Machine-learning estimates for known or invented materials (not calculations):

compound & space group & functional & result \\
\hline
Gd₂PbSe₄ & R3̄, no. 148 & ML-HSE06 hybrid DFT & electronic contribution to the dielectric constant 7.8 \\
iron trifluoride (FeF₃) & P222₁, no. 17 & ML-HSE06 hybrid DFT & electronic contribution to the dielectric constant 2.5 \\
O₇Sm₂W₂ & I4₁/a, no. 88 & ML-HSE06 hybrid DFT & electronic contribution to the dielectric constant 5.9 \\
AsBePSn & Cc, no. 9 & ML-r2SCAN meta-GGA & electronic contribution to the dielectric constant 11 \\
CdCl₄Ni & P2/m, no. 10 & ML-r2SCAN meta-GGA & high-frequency dielectric constant ε∞ (r2SCAN) 3.5 \\
Li₆O₆Se & R3̄, no. 148 & ML-r2SCAN meta-GGA & high-frequency dielectric constant ε∞ (r2SCAN) 3.0 \\
Na2GaBO4 & I-4 & ML-HSE06 hybrid DFT & electronic contribution to the dielectric constant 2.7 \\
rubidium disulfide (Rb₂S₂) & P6₃/mmc, no. 194 & ML-HSE06 hybrid DFT & electronic contribution to the dielectric constant 3.0 \\
bismuth tantalate (BiTaO₄) & P2/c, no. 13 & ML-r2SCAN meta-GGA & high-frequency dielectric constant ε∞ (r2SCAN) 5.7 \\
BaCr₄O₁₀Pb₂Ra & P4/nmm, no. 129 & ML-HSE06 hybrid DFT & electronic contribution to the dielectric constant 5.5 \\
Al₄GeSe₂ & P4/mnc, no. 128 & ML-r2SCAN meta-GGA & high-frequency dielectric constant ε∞ (r2SCAN) 10 \\
Cu₂MoSe₄ & I4̄2m, no. 121 & ML-r2SCAN and r2SCAN+rVV10 & electronic contribution to the dielectric constant 8 \\
BiCuO₆Rh & P4₂nm, no. 102 & ML-HSE06 hybrid DFT & electronic contribution to the dielectric constant 13 \\
BaCd₃F₆GeTe₂ & C2/m, no. 12 & ML-HSE06 hybrid DFT & electronic contribution to the dielectric constant 4.9 \\
GaO₃Si & P3̄1m, no. 162 & ML-r2SCAN meta-GGA & high-frequency dielectric constant ε∞ (r2SCAN) 3.3 \\
InO₉V₃ & C222₁, no. 20 & ML-r2SCAN meta-GGA & electronic contribution to the dielectric constant 3.5 \\
Cu₁₃O₁₄S₇Sr₅ & P4₂cm, no. 101 & ML-r2SCAN meta-GGA & high-frequency dielectric constant ε∞ (r2SCAN) 7.1 \\
BaZnCoSnO6 & Cm & ML-HSE06 hybrid DFT & electronic contribution to the dielectric constant 4.7 \\
Au₂Ba₂S₃Se₃Y₂ & Pmmm, no. 47 & ML-HSE06 hybrid DFT & electronic contribution to the dielectric constant 6.7 \\
Ca₂Co₃O₈ & P2/c, no. 13 & ML-r2SCAN+U and HSE06 & electronic contribution to the dielectric constant 6.0 \\
AgF₆KTi & Aea2, no. 41 & ML-r2SCAN meta-GGA & high-frequency dielectric constant ε∞ (r2SCAN) 2.5 \\
In₄K₃Na₃O₁₂Sc₂ & C2/m, no. 12 & ML-r2SCAN meta-GGA & electronic contribution to the dielectric constant 3.5 \\
CrMg₂S₈Y₃ & R3̄m, no. 166 & ML-HSE06 hybrid DFT & electronic contribution to the dielectric constant 5.2 \\
BGaS₃ & Cc, no. 9 & ML-r2SCAN and r2SCAN+rVV10 & electronic contribution to the dielectric constant 5.7 \\
P₂SrZn₂ & I4/mmm, no. 139 & ML-HSE06 hybrid DFT & electronic contribution to the dielectric constant 10 \\
F₃FeOZn & P2₁/m, no. 11 & ML-r2SCAN+U and HSE06 & electronic contribution to the dielectric constant 2.8 \\
CaO₆PdRa₃ & R3̄c, no. 167 & ML-HSE06 hybrid DFT & electronic contribution to the dielectric constant 4.4 \\
Br₂Ni₃O₄Si & P1̄, no. 2 & ML-HSE06 hybrid DFT & electronic contribution to the dielectric constant 3.7 \\
Ga₂Mn₃Mo₄O₁₈ & C2/m, no. 12 & ML-HSE06 hybrid DFT & electronic contribution to the dielectric constant 3.8 \\
CsF₆FrTlV & C2/c, no. 15 & ML-r2SCAN+U and HSE06 & electronic contribution to the dielectric constant 2.5 \\
yttrium carbonate fluoride (Y(CO₃)F) & P6̄2m, no. 189 & ML-r2SCAN meta-GGA & electronic contribution to the dielectric constant 3.0 \\
Ba2Mn2SnOF14 & P21 & ML-HSE06 hybrid DFT & electronic contribution to the dielectric constant 2.5 \\